Properties predicted by machine learning for possibly hypothetical materials (not first-principles results)

We ran ML-r2SCAN and r2SCAN+rVV10 on As2SSe2 (R3m) and found that its static k value is 204.

When Sc3Ti3Ir8Sn2 (Pm-3m) is calculated with ML-r2SCAN+rVV10, the ΔHf is -0.83 eV/atom.

When a-SiO2 with a largely disordered Pb3Zr metal gate is calculated with ML-DFT-r2SCAN (remark: a learned potential made the glass), the unrelaxed Wad is 0.17 J m-2.

When Y27AsN26 (Fm-3m) is calculated with ML-DFT-r2SCAN, the mh* is 0.52 m₀.

When Cs2CrO4 (C2/m) is calculated with ML-r2SCAN+U, the estimated band-gap energy is 3.50 eV.

We ran ML-DFT-r2SCAN on PbFCl-type LaSF (remark: without LO-TO splitting) and found that its highest-frequency Γ mode without LO–TO splitting is 334 cm⁻¹.

We ran an ML model of the study of a defect (r2SCAN+rVV10, against HSE06's band edges) on a Nb-for-Am substitution (Nb_Am) in Na2Am2P5IrS13 (P-1) (remark: further charges may be stable) and found that its formation energy of the defect with the Fermi level at mid-gap, under growth conditions that favour it is 2.14 eV.

When GeSi2Sb3 (Cc) is calculated with ML-r2SCAN+rVV10, the G-modulus is 19.9 GPa.

When Y5P4O (I4) is calculated with ML-DFT-r2SCAN, the bare plasma frequency ωpl is 3.17 eV.

When Ca and Pb on each other's sites in Ca2PbO4 (Pnma) (charge: 0) is calculated with ML-DFT-r2SCAN, the defect formation energy E_form of a closely spaced antisite pair is 1.85 eV.

We ran ML-r2SCAN with HSE06 band edges on the TiIr–c-BN(001) interface (remark: this method failed a lab check) and found that its n-type Schottky barrier is 3.36 eV.

When the (20-1) surface of CaCuCrSe3 (P21/m) is calculated with ML-RPBE, the adsorption energy of atomic hydrogen at the GGA-RPBE level is 0.56 eV.